Estimates only: a machine-learned model predicted what each named method would give, and no value below is a calculation or measurement. Some random noise has been added.

For silicon containing the Hf_i defect attached to the dopant-decorated vacancy P3V (remark: all defects neutral), the ML-estimated HSE06 interstitial trapping energy is 3.29 eV.
Going by ML-estimated HSE06, the attachment energy (one extra neutral interstitial joining a neutral cluster, positive if bound) for the defect in Ge made by adding an extra Ru atom between lattice sites to a dopant-vacancy complex of composition BeV should be about 3.7 eV.
In the case of Fe at an interstitial site as a nearest neighbour of B substituting for Si in SiGe, the pairing energy (isolated neutral defects minus neutral pair, positive if bound) from ML-estimated HSE06 is 1.3 eV.
For the attachment energy (one extra neutral interstitial joining a neutral cluster, positive if bound) of Ge containing an interstitial Fe atom attached to the dopant-decorated vacancy Se3V, ML-estimated HSE06 yields about 2.4 eV.
In the ML-estimated HSE06 description of the first-neighbour pair formed by one Au atom in an interstitial position and an extra O atom between lattice sites in SiGe, the pair binding energy (energy of the isolated neutral defects minus that of the neutral pair) is 0.86 eV.
The ML-estimated HSE06 number for the neutral binding energy (referenced to the two isolated neutral defects, positive if pairing is favoured) of Ga on the Ge sublattice with an interstitial Ta atom as its nearest neighbour in SiGe, ordered as zinc blende (the real alloy is random) is about 1.14 eV.
Estimated binding energy for the N-on-Ge substitution with substitutional S on the Si site as its nearest neighbour in SiGe, ordered as zinc blende (the real alloy is random) (remark: all defects neutral) (ML-estimated HSE06): about 2.9 eV.
The pair binding energy that ML-estimated HSE06 assigns to Na on a host lattice site in the first coordination shell of Mn at an interstitial site in Si (remark: all defects neutral) is about 2.2 eV.
For an interstitial Ni atom trapped by a complex of one vacancy and four Se on adjoining lattice sites in silicon, the trapping energy (energy released when the neutral cluster binds one more neutral interstitial) expected from ML-estimated HSE06 is about 0.5 eV.
ML-estimated HSE06 predicts the attachment energy (one extra neutral interstitial joining a neutral cluster, positive if bound) for the Au interstitial attached to a monovacancy with two Te substituted in its first shell in Si (Fd-3m) to be about 3.7 eV.
Note that the ML-estimated HSE06 interstitial-to-cluster binding energy for the N_i defect bound to the dopant-decorated vacancy As4V in Ge (Fd-3m) (remark: all defects neutral) is 0.4 eV.
The entry for Co substituting for Si as a nearest neighbour of Zr at a site normally held by Si in SiGe, ordered as zinc blende (the real alloy is random) records the ML-estimated HSE06 pair binding energy (energy of the isolated neutral defects minus that of the neutral pair) as about 0.4 eV.
Result for the 1NN complex of Se occupying one Ge site with substitutional Fe on the Ge site in SiGe (F-43m), ML-estimated HSE06 level, pair stabilization energy (energy saved by combining two neutral defects into a neutral complex): 1.7 eV.
